Q: What does ML-r2SCAN give for Be3Zn3PtS7 (P1) (temperature: 300)?
A: The mean lattice thermal conductivity with one isotope of each element at 300 K by the Boltzmann equation in r2SCAN is 10 W/(m K).

Task: estimate the ML-HSE06+SOC result for the interface of In0.4375Al0.5625As0.75Sb0.25 with In0.0625Al0.3125Ga0.625P grown on InP(001) (remark: this method failed a lab check).
Answer: hole barrier from the first layer into the second 0.3 eV

Task: estimate the ML-HSE06 result for V_As in Ca3Ga2As4 (C2/c) (remark: further charges may be stable).
Answer: transition level above valence band (0/-1) 0.6 eV

Q: What does ML-r²SCAN+rVV10 give for the (110) surface of VCr2O6 (P42/mnm)?
A: The surface energy is 1.0 J/m2.

Q: What does ML-PBEsol give for Na2Mn6Sn2HgRu (P4/m)?
A: The phonon-limited resistivity at 300 K is 103 μΩ cm.

Q: What does ML-r²SCAN+rVV10 give for WSi2(001) (I4/mmm)/Mg2PN3(100) (Cmc2_1) (remark: this method failed a lab check)?
A: The work of separation is 1.8 J/m².

Q: What does ML-r2SCAN give for amorphous P40B36Ga24 oxide (remark: a learned potential made the glass)?
A: The static dielectric constant is 5.0.

Q: What does ML-r2SCAN give for Fe3Co2Pd2 (R-3m)?
A: The bulk modulus is 180 GPa.